Rough figures, taken from calculations and perturbed at random

We ran approximate HSE06 on a complex of gold replacing a silicon atom and substitutional antimony on the silicon sublattice in diamond cubic Si (Fd-3m) and found that its binding energy with pair and constituents neutral is 0.59 eV.

We ran approximate HSE06 on a complex of Ca at a Hf site and interstitial Cu in monoclinic HfO2 and found that its binding energy of the -1 complex is 0.77 eV.

When the La-on-Al substitution adjacent to Zn at a site normally held by Al in α-Al2O3 (R-3c) is calculated with approximate HSE06 (remark: the host may rearrange around La_Al–Zn_Al(+2)), the binding energy of the +2 complex is 0.48 eV.

When the Sn_Ga-H_i pair in InGaZnO4 (P2/m) (an ordered alloy) is calculated with approximate HSE06, the pair binding energy at total charge 0 is -0.28 eV.